formula & symmetry & system & functional & remark & result \\
\hline
AuScGe & F-43m & - & ML-HSE06 & - & predicted band gap 0.54 eV \\
SiC & P6_3mc & substitutional beryllium impurity at the silicon site (Be_Si) & ML-r2SCAN & further charges may be stable & transition level above valence band (0/-1) 0.42 eV \\
β-Al0.75Ga1.25O3/β-Al0.25In0.25Ga1.5O3 on β-Al0.25Ga1.75O3(010) & - & - & an ML model of a dielectric-dependent hybrid + SOC & this method failed a lab check & electron barrier from the first layer into the second -0.81 eV \\
Zn2CdSe3 & I-4m2 & - & ML-HSE06 & - & predicted band gap 2.00 eV \\